# Surrogate-model predictions (not simulated directly)

1. orthorhombic Ru3Al2Ge [Fmmm]: ML-r2SCAN bulk resistivity at room temperature 10.9 μΩ cm
2. tetragonal AlZn2Ni4Ru4Pt2 [P4/mmm]: ML-r2SCAN ΔE_f -0.18 eV per atom
3. monoclinic BiCr2WO8 [P21/m]: ML-r2SCAN (remark: without LO-TO splitting) highest phonon wavenumber at q = 0 (without LO–TO splitting) 842 1/cm
4. rhombohedral C17H12N2O [R-3]: ML-r2SCAN static k value 3.92
5. trigonal V2GeI4 [P-3m1], interstitial hydrogen: an ML model of the study of a defect (r2SCAN+rVV10, against HSE06's band edges) (remark: further charges may be stable) E_f(defect) at E_F = (E_V + E_C)/2 for the most favorable chemical potentials 1.48 eV
6. amorphous Te-As-Ge-Si (11 at.% As, 6 at.% Ge and 4 at.% Si, balance Te): ML-r2SCAN+D3 (remark: a learned potential made the glass) predicted band gap excluding tail states 0.96 eV
7. monoclinic Sc3Mn4Ni2C6 [P2/m]: ML-r2SCAN compression modulus 159 GPa
8. orthorhombic GeSc2S3(114) surface [Immm]: ML-r2SCAN+rVV10 electron work function 4.22 eV
9. Na2Mo2O7 [P-3]: ML-r2SCAN+rVV10 predicted band-gap energy 3.77 eV
10. ZrTiPbC2O10 [Pca21]: ML-r2SCAN hole eff. mass 2.71 m_e
11. ScAl3 on a 6H-SiC(000-1) substrate: ML-r2SCAN with HSE06 band edges (remark: this method failed a lab check) electron Schottky barrier 1.94 eV
12. amorphous zirconium strontium titanium oxide (Sr/(Zr+Sr+Ti) = 0.28, Ti/(Zr+Sr+Ti) = 0.2): ML-r2SCAN+rVV10 (remark: a learned potential made the glass) energy of formation from the elements -3.54 eV per atom
13. monoclinic Ag4Ge14Se5S13(10-2) surface [P21/c]: ML-r2SCAN+rVV10 γ_surf 0.39 J/m²
14. amorphous aluminum magnesium barium oxide (Mg/(Al+Mg+Ba) = 0.25, Ba/(Al+Mg+Ba) = 0.05): ML-r2SCAN+rVV10 (remark: a learned potential made the glass) Young modulus 127 GPa
15. Ti2Ni3Zn [P63/mmc]: ML-r2SCAN bare plasma frequency ω_pl 3.16 eV
16. monoclinic Nd2CoMnO6 [P21/c]: ML-r2SCAN+U and HSE06 static k value 18.7